Estimated by a model fitted to DFT

With estimated r²SCAN+rVV10, we obtain for orthorhombic Na2PtO2 (010) covered by FeB-type TiB (001) (remark: this method failed a lab check: work of separation) an interfacial work of separation of 2.1 J m⁻².
Calculations on cubic SrPd2 (100) covered by trigonal TiSe2 (0001) with estimated r²SCAN+rVV10 yield an interfacial work of separation of 1.4 J m⁻².
With estimated r²SCAN+rVV10, we obtain for P63/mmc Zr2InN(0001) on Pm-3m ZrRh3(111) an interfacial work of separation of 4.9 J m⁻².
With estimated r²SCAN+rVV10, we obtain for Os (0001) on top of ruthenium diboride-type RuB2 (110) (remark: this method has passed no lab check, and failed one on pairs that react) an interfacial work of separation of 4.5 J m⁻².
With estimated r²SCAN+rVV10, we obtain for cubic SnF3 (100) covered by B1 TbTe (100) (remark: this method failed a lab check: work of separation) an interfacial work of separation of 1.7 J m⁻².
Calculations on P6/mmm NdGa2(10-12) on Fd-3m LaPt2(100) with estimated r²SCAN+rVV10 yield an interfacial work of separation of 2.7 J m⁻².
Calculations on rhombohedral KHoS2 (0001) covered by face-centered cubic Pd (100) with estimated r²SCAN+rVV10 (remark: this method failed a lab check: work of separation) yield an interfacial work of separation of 0.5 J m⁻².
With estimated r²SCAN+rVV10, we obtain for zircon-type CaCrO4 (100) covered by trigonal HfSe2 (0001) an interfacial work of separation of 0.3 J m⁻².
Calculations on rhombohedral RbDyO2 (0001) covered by orthorhombic PtGe (011) with estimated r²SCAN+rVV10 (remark: this method failed a lab check: work of separation) yield an interfacial work of separation of 0.6 J m⁻².
With estimated r²SCAN+rVV10, we obtain for CrB-type TaB (111) covered by tetragonal NbRu (110) an interfacial work of separation of 5.4 J m⁻².
With estimated r²SCAN+rVV10, we obtain for I4/mcm Cr5B3(101) on F-43m GaP(110) (remark: this method failed a lab check: work of separation) an interfacial work of separation of 2.9 J m⁻².
Calculations on face-centered cubic Th (100) covered by hexagonal PtSn (10-10) with estimated r²SCAN+rVV10 yield an interfacial work of separation of 2.6 J m⁻².
Calculations on Fd-3m TiW(110) [bcc (110)] on P4/nmm HfSiS(001) with estimated r²SCAN+rVV10 yield an interfacial work of separation of 2.5 J m⁻².
Calculations on tetragonal GeO2 (110) covered by trigonal La2O2Se (01-11) with estimated r²SCAN+rVV10 yield an interfacial work of separation of 0.9 J m⁻².
Calculations on orthorhombic HfGeTe4 (010) covered by hexagonal Tc (0001) with estimated r²SCAN+rVV10 (remark: this method failed a lab check: work of separation) yield an interfacial work of separation of 1.8 J m⁻².
Calculations on Immm Ti3B4(001) on P-3m1 Ti2O(01-11) with estimated r²SCAN+rVV10 yield an interfacial work of separation of 2.4 J m⁻².
Calculations on C2/c Pd5B2(100) on Pbcn V2C(110) with estimated r²SCAN+rVV10 yield an interfacial work of separation of 4.5 J m⁻².
With estimated r²SCAN+rVV10, we obtain for monoclinic As2Te3 (001) covered by monoclinic Hf2Te (001) (remark: this method failed a lab check: work of separation) an interfacial work of separation of 0.9 J m⁻².
With estimated r²SCAN+rVV10, we obtain for orthorhombic Sr2SnS4 (010) covered by fcc Cu (100) (remark: this method failed a lab check: work of separation) an interfacial work of separation of 0.9 J m⁻².
Calculations on P63/mmc Os(0001) on Ibam Ba2ZnSb2(010) with estimated r²SCAN+rVV10 (remark: this method failed a lab check: work of separation) yield an interfacial work of separation of 1.8 J m⁻².
Calculations on monoclinic HfO2 (10-1) covered by tetragonal Sr4P2O (110) with estimated r²SCAN+rVV10 yield an interfacial work of separation of 1.1 J m⁻².
Calculations on hexagonal PtSb (10-10) covered by trigonal TiTe2 (0001) with estimated r²SCAN+rVV10 yield an interfacial work of separation of 0.4 J m⁻².
Calculations on cubic KBr (100) covered by H-phase Ti2AlN (10-10) with estimated r²SCAN+rVV10 (remark: this method failed a lab check: work of separation) yield an interfacial work of separation of 0.3 J m⁻².
With estimated r²SCAN+rVV10, we obtain for hexagonal AuSn (10-10) covered by hexagonal HfB2 (11-20) an interfacial work of separation of 2.5 J m⁻².